This document contains no calculations or measurements, only machine-learned estimates of what each named method would give. Some random noise has been added.

The short answer is that the ML-estimated HSE E_b for neutral defects (energy cost of separating the pair) for the (Cd_Si + O_Si) complex in diamond cubic Si is 2.5 eV.
For the Mo(110)/V-ended V$_3$Si(001) boundary decorated with 8.0 atoms of F per square nanometre (remark: this method has passed no lab check, and failed one on pairs that react), the relaxed adhesion energy (work per area to split the interface, minimized over which surface keeps the impurity) expected from ML-estimated r2SCAN+rVV10 is 1.45 J m⁻².
Result for C on the Te site paired with an Ag interstitial in cubic zinc telluride, ML-estimated HSE level, Eb for neutral pair from neutral constituents (energy released on pairing): about 2.1 eV.
The ML-estimated HSE result for the binding energy (positive if they attract) (between neutral defects) of Se on O's site next to Si on Ti's site in rutile TiO2 (P42/mnm) is about 0.3 eV.
As for the Pd(111)/MoB$_2$(10-14) interface after the addition of 0.62 ML of B (remark: this method has passed no lab check, and failed one on pairs that react), the relaxed work of separation (cost per unit area of detaching the film, with the impurity on the more favourable face) with ML-estimated r2SCAN+rVV10 comes out at 3.0 J m⁻².
This section concerns substitutional Be on the Si site sitting between the WC film and the Si(100) surface (remark: an idealized interface), whose interfacial dopant segregation energy in ML-estimated r²SCAN is -3.0 eV.
Note on vanadium at an interstitial site located at the Ge(111)/NbO boundary (remark: an idealized interface): segregation energy (final minus initial energy as the dopant leaves the semiconductor interior for the best interface site) with ML-estimated r²SCAN is about -3.9 eV.
